# Output of a DFT surrogate for known or invented materials (not simulated directly)

When Sr₅Ga₅Rh₆ (space group P3) is calculated with ML-r2SCAN, the phonon-limited resistivity at 300 K is 84 μΩ cm.